Estimates from a network trained on simulations:

ML-r²SCAN+rVV10 gives the tetragonal CoSn2(110)/orthorhombic Sr3P4(010) interface an interface dipole potential step ΔV of 1.47 eV.
ML-r²SCAN+rVV10 predicts that the cubic Ge(100)/tetragonal SrTiN2(001) interface has an interface dipole potential step ΔV of 2.83 eV.
ML-r²SCAN+rVV10 gives P63/mmc Tc(10-11) on Fm-3m ZnH2(110) an interface dipole potential step ΔV of 0.96 eV.
ML-r²SCAN+rVV10 predicts that the tetragonal Cu2CdSnTe4(001)/trigonal La2O2S(0001) interface has an interface dipole potential step ΔV of 0.80 eV.
ML-r²SCAN+rVV10 predicts that the tetragonal MgGeAs2(100)/rhombohedral GeTe(11-20) interface has an interface dipole potential step ΔV of -0.22 eV.
ML-r²SCAN+rVV10 predicts that the cubic ScF3(110)/cubic Li2AgSb(110) interface has an interface dipole potential step ΔV of 1.22 eV.
ML-r²SCAN+rVV10 gives the orthorhombic RuAl2(111)/rhombohedral Bi2Te3(0001) interface an interface dipole potential step ΔV of -0.01 eV.
ML-r²SCAN+rVV10 predicts that the orthorhombic CaCl2(100)/rhombohedral KPrO2(0001) interface has an interface dipole potential step ΔV of 0.99 eV.
ML-r²SCAN+rVV10 predicts that the trigonal GeO2(10-11)/cubic ZnS(110) interface has an interface dipole potential step ΔV of 1.19 eV.
ML-r²SCAN+rVV10 gives the cubic Cs2ZrCl6(100)/TlS(101) [Immm] interface an interface dipole potential step ΔV of -0.64 eV.
ML-r²SCAN+rVV10 predicts that the hexagonal TaB2(10-11)/tetragonal SnO2(100) interface has an interface dipole potential step ΔV of -1.52 eV.
ML-r²SCAN+rVV10 gives the cubic Cu3TaSe4(110)/tetragonal LaSF(001) interface an interface dipole potential step ΔV of -0.06 eV.